Estimates, from a fitted model

Columns: ML-estimated indentation hardness [GPa]; ML-estimated enthalpy of formation [eV/atom]; ML-estimated highest zone-centre phonon frequency [cm⁻¹]
VAl2 = 4.4 -0.24 400
HfNi2As = 5.7 -0.75 260
AsPIr [P21/c] = 14 -0.64 470
Al0.3In0.7Sb [F-43m] = 3.1 -0.18 310
FePtNi = 2.1 -0.19 250
Sn3MoP6 = 4.7 -0.17 430
Cs3SnGe2Br9 = 0.78 -1.3 190
Hf2IrPd5B = 6.4 -0.80 430